| Formula | Space group | Theory | Estimated band gap with SOC [eV] |
|---|---|---|---|
| Ge6 V2 W1 | C222, no. 21 | ML-r2SCAN | 0.01 |
| F1 Fr1 H2 Mg1 | P4/mmm, no. 123 | ML-HSE06 | 3.58 |
| Ag1 Al5 Se8 | P-1, no. 2 | ML-r2SCAN+rVV10 | 1.62 |
| Br1 Cl2 I2 Pa1 | I4/m, no. 87 | ML-r2SCAN+rVV10 | 1.43 |
| Cu2 Gd1 O6 Sb1 | P2$_1$/c, no. 14 | ML-HSE06 | 3.52 |
| Ba4 F20 Mg1 P2 | P2$_1$, no. 4 | ML-r2SCAN+rVV10 | 7.07 |
| Bi1 Ge2 Sc3 | I4/mmm, no. 139 | ML-r2SCAN+rVV10 | 0.00 |
| Au1 Na3 O20 Ta2 U4 | P-1, no. 2 | ML-r2SCAN | 1.39 |